# Output of a DFT surrogate for real and hypothetical materials

We ran ML-DFT (r2SCAN) on amorphous Si83Mg17 oxide (remark: a learned potential made the glass) and found that its E_form is -2.91 eV atom⁻¹. When amorphous Si49Ti33La18 oxynitride with 36% N is calculated with ML-DFT (r2SCAN) (remark: a learned potential made the glass), the E_form is -2.41 eV atom⁻¹.